Rough figures, taken from calculations and perturbed at random.

Next is C on O's site next to Nb on Hf's site in monoclinic HfO2 (P21/c), where approximate r2SCAN meta-GGA puts the (3+/2+) level relative to the valence band maximum at 1.5 eV.
Applied to Asᵢ diffusion in tetragonal strontium titanate (I4/mcm, No. 140, tetragonal, net charge +5), approximate HSE06 hybrid DFT gives the migration barrier for 3D diffusion as 1.88 eV.
For the binding energy E_b (neutral defects, isolated defects minus complex) of the gallium–cobalt complex (Ga_Si–Coᵢ) in c-silicon, approximate HSE06 hybrid DFT yields about 2.16 eV.
With the approximate r2SCAN meta-GGA functional, the solute segregation energy ΔE_seg referenced to a bulk-like site in Ge for Bi substituting for Ge or Si at the Ge/Si(001) heterointerface (incorporated dose: 0.84x10^14 at/cm2) works out to about -0.09 eV.
Property: unrelaxed work of separation; system: Ti₃Co/a-ZrO₂ (remark: a learned potential made the glass); approximate r2SCAN meta-GGA value: 3.8 J/m^2.
Result for the silicon–yttrium complex (Si_Hf–Y_Hf) in ferroelectric orthorhombic hafnium oxide, approximate HSE06 hybrid DFT level, binding energy E_b (neutral defects, isolated defects minus complex): 0.6 eV.
For the interface separation energy for Au(111) on a VC(110) substrate, the approximate r2SCAN+rVV10 value is 2.72 J/m^2.
Evaluating the binding energy E_b (neutral defects, isolated defects minus complex) for the titanium–vacancy complex (Ti_Si–V_N) in β-silicon nitride with approximate HSE06 hybrid DFT gives 1.81 eV.
Approximate dielectric-dependent hybrid + SOC | the LaSc₀.₇₅Al₀.₂₅O₃/CaZrO₃ interface (substrate: CaZrO₃(001)) (remark: this method failed a lab check: barrier for electrons) | conduction band lineup (second layer measured from the first layer) | -0.71 eV
Based on approximate HSE06 hybrid DFT, the energy barrier for migration within the (0 0 1) plane for Ca migration by the interstitial mechanism in ZnO (P63mc, wurtzite, charge +2) (remark: In r2SCAN a form with the displaced host atom further from the guest, or the host further rearranged, lies up to 0.3 eV below the lowest compact form) is estimated at about 0.4 eV.
We report the approximate r2SCAN (Ansatz, relaxing) ΔE_seg per defect for the Ru (101̄1) grain boundary with S at interstitial site 1 as about -1.12 eV.
The impurity energy in bulk Si₀.₅Ge₀.₅ relative to bulk silicon that approximate r2SCAN meta-GGA assigns to an interstitial F atom at the Si₀.₅Ge₀.₅-on-Si(111) interface (incorporated dose: 1.95x10^14 at/cm2) (remark: the alloy is an ordered stand-in) is -0.08 eV.
Going by approximate r2SCAN with HSE06 band edges, the n-type Schottky barrier height for a NiGa contact to c-BN(001) (remark: this method failed its lab check) should be 3.10 eV.
The approximate PBE0 data give the (3+/1+) level relative to the valence band maximum for the boron–carbon complex (B_Si–C_O) in quartz (silica) (P3₂21, No. 154) (remark: B_Si–C_O(+3) may not be converged; the host may rearrange around B_Si–C_O(+3)) as 1.80 eV.
